Approximate values from a learned model for real and hypothetical materials (not first-principles results)

When As2S3(010) with a TbMg(100) overlayer is calculated with ML-r²SCAN+rVV10 (remark: this method failed a lab check), the W_sep is 4.26 J/m^2.

When P-6m2 WN(10-10) on P63mc AlN(11-20), fit 2 is calculated with ML-r²SCAN+rVV10 (remark: this method failed a lab check), the W_sep is 1.77 J/m^2.

When As2S3(010) with a Sm(0001) overlayer is calculated with ML-r²SCAN+rVV10 (remark: this method failed a lab check), the W_sep is 3.31 J/m^2.

We ran ML-r²SCAN+rVV10 on Cu3NbS4(110) with a RuB2(001) overlayer (remark: this method failed a lab check) and found that its W_sep is 1.77 J/m^2.

When Ia-3 In2O3(100) on Fd-3m Si(110), fit 2 is calculated with ML-r²SCAN+rVV10 (remark: this method failed a lab check), the W_sep is 2.55 J/m^2.

When ScPd3(111) with a V2AlC(0001) overlayer is calculated with ML-r²SCAN+rVV10 (remark: this method failed a lab check), the W_sep is 4.59 J/m^2.

When Ru(10-11) with an YPt2(111) overlayer, fit 3 is calculated with ML-r²SCAN+rVV10 (remark: this method failed a lab check), the W_sep is 4.30 J/m^2.

When WN(10-10) with a VH2(111) overlayer, fit 2 is calculated with ML-r²SCAN+rVV10 (remark: this method failed a lab check), the W_sep is 1.85 J/m^2.

We ran ML-r²SCAN+rVV10 on F-43m AlAs(110) on Pmc21 ScAlN2(010) [wurtzite (10-10)], fit 2 (remark: this method failed a lab check) and found that its W_sep is 1.59 J/m^2.

We ran ML-r²SCAN+rVV10 on F-43m ZnS(110) on R-3m NaHF2(01-12), fit 2 (remark: this method failed a lab check) and found that its W_sep is 0.36 J/m^2.

When LuN(100) with a PbS(110) overlayer is calculated with ML-r²SCAN+rVV10 (remark: this method failed a lab check), the W_sep is 0.69 J/m^2.

When P21/c MoO2(100) on P42/nmc ZrO2(101), fit 2 is calculated with ML-r²SCAN+rVV10 (remark: this method failed a lab check), the W_sep is 2.09 J/m^2.

We ran ML-r²SCAN+rVV10 on P3121 BaZnO2(10-10) on Fd-3m C(111), fit 3 (remark: this method failed a lab check) and found that its W_sep is 2.78 J/m^2.

We ran ML-r²SCAN+rVV10 on InS(010) with a RbBr(110) overlayer (remark: this method failed a lab check) and found that its W_sep is 0.33 J/m^2.

We ran ML-r²SCAN+rVV10 on SiO2(110) (I-42d) with a Ni2Si(101) overlayer (remark: this method failed a lab check) and found that its W_sep is 1.70 J/m^2.

We ran ML-r²SCAN+rVV10 on GaS(0001) with a Co2AlSi2(0001) overlayer (remark: this method failed a lab check) and found that its W_sep is 0.30 J/m^2.